According to ML-HSE06+SOC, Ge/Si0.28125Ge0.71875 on Si0.59Ge0.41(001) (remark: this method failed a lab check) has a conduction-band offset (second layer minus the first layer) of -0.1 eV.

According to ML-r2SCAN+rVV10 with HSE06 band edges, a film of Fe(111) (Im-3m) on FeP2(001) (Pnnm) (remark: this method failed a lab check) has a barrier height Φ_Bn of 0.8 eV.

At the ML-HSE06 level, a (11-20)-oriented surface of hexagonal HgRb6Te4 (P63mc) (from the bulk band edges) shows an ionization energy of 3.4 eV.

According to ML-r2SCAN, tetragonal CaLa5Te4 (I4/m) has an electrical resistivity at 300 K of 55 uOhm cm.

According to ML-r2SCAN, triclinic ordered Hg0.125Zn1.875TaN3 (P1) (evaluated at temperature T = 300 K) has a κ_lat without phonon-isotope scattering of 13 W/(m·K).

At the ML-r2SCAN level, amorphous (SiO2)0.854(Al2O3)0.043(La2O3)0.038(MgO)0.065 (remark: a learned potential made the glass) shows a ΔE_form of -3.0 eV atom⁻¹.

According to ML-r2SCAN with HSE06's shift, amorphous 57.1ZrO2·23.8HfO2·10.7Ta2O5·8.3La2O3 (remark: a learned potential made the glass; this method failed a lab check) has an estimated Tauc band gap of 5.0 eV.

At the ML-r2SCAN level, monoclinic Ge2Si (C2/m) shows a ΔH_f of 0.0 eV atom⁻¹.

At the ML-r2SCAN level, a neutral Ta monovacancy (V(Ta)) in trigonal Hf6OTa2 (P-31m) (Ta-rich growth conditions) shows a ΔE_f of 2.4 eV.

At the ML-r2SCAN+rVV10 level, a (10-17)-oriented surface of rhombohedral SSbSc2 (R-3m) shows a surface energy γ of 0.9 J m-2.

At the ML-r2SCAN+rVV10 level, amorphous La54Mg39Sc7 oxide (remark: a learned potential made the glass) shows a per-atom formation energy of -3.4 eV atom⁻¹.

According to ML-HSE06, hexagonal IrO3 (P6322) has an estimated energy band gap of 0.0 eV.

According to ML-r2SCAN+D3, amorphous As12S88 (remark: a learned potential made the glass) has an estimated E_gap (excl. tail states) of 2.4 eV.

At the ML-r2SCAN+rVV10 level, the (10-1) surface of In3PdTe (P21/m) shows an E_vac − E_F of 4.3 eV.

At the ML-r2SCAN level, rhombohedral ordered PrTe0.75Se0.25 (R-3m) shows a bulk modulus B_0 of 63 GPa.

At the ML-r2SCAN level, Er3Si5 on AlN(10-10) shows a specific interface energy γ_i of 1.3 J m-2.

According to ML-r2SCAN, Ti2Mo3H (I-4m2) has an electrical resistivity at 300 K of 19 uOhm cm.

At the ML-r2SCAN+rVV10 level, amorphous Nb34Se66 (remark: a learned potential made the glass) shows a Young's modulus of elasticity of 38 GPa.

At the ML-HSE06+D3 level, orthorhombic AtBiHgZn (Pmma) shows an estimated energy band gap of 0.4 eV.

At the ML-r2SCAN with HSE06's shift level, amorphous Zr64Hf18La18 oxynitride with 45% N (remark: a learned potential made the glass; this method failed a lab check) shows an estimated Tauc band gap of 3.1 eV.

At the ML-PBEsol level, Ti6Nb2N8Te (Cmmm) shows an electrical resistivity at 300 K of 48 uOhm cm.

According to ML-r2SCAN+rVV10, amorphous 56Ta2O5·34Bi2O3·10Nb2O5 (remark: a learned potential made the glass) has a Young's modulus of elasticity of 72 GPa.

According to ML-HSE06+SOC, the ZnTe/InAs1−xPx (x = 0.5625) heterojunction grown on Al0.4375Ga0.5625Sb(001) (remark: this method failed a lab check) has a conduction-band offset (second layer minus the first layer) of -1.3 eV.

According to ML-r2SCAN, monoclinic CdCuY2Zn3 (Pm) has a shear modulus of 37 GPa.

According to ML-r2SCAN+rVV10 with HSE06 band edges, a N-on-O substitution (N(O)) in orthorhombic Ba3OSb2 (Pbam) (in the growth limit that most favours this defect) (remark: further charges may be stable) has a formation energy ΔE_f with the Fermi level at the center of the bandgap of 2.2 eV.

At the ML-r2SCAN+U level, trigonal Cl12Hf2MgMnZr2 (P-3m1) shows a ΔH_f of -1.9 eV atom⁻¹.

According to ML-r2SCAN, tetragonal GaPt2 (P4/nmm) has an estimated energy band gap of 0.0 eV.

At the ML-r2SCAN level, Sn2RuF2 (I4/mmm) shows an estimated energy band gap of 0.0 eV.

According to ML-HSE06, the (100) surface of GaBO2Te (Cmc21) (from the bulk band edges) has an ionization energy of 5.4 eV.

At the ML-HSE06+SOC level, the AlAs/In0.125Al0.875As0.6875Sb0.3125 heterojunction grown on In0.25Al0.75As(001) (remark: this method failed a lab check) shows a valence-band offset (first layer minus the second layer) of -0.5 eV.

At the ML-r2SCAN level, tetragonal AuCaIn2Pt (P-42m) shows a plasma frequency of 5.5 eV.

At the ML-r2SCAN+rVV10 level, a Pd(001)/TaN-terminated TaN(10−11) (tungsten carbide type) stack (remark: this method failed a lab check) shows a reversible work per unit area to separate the interface into two free surfaces of 3.9 J m-2.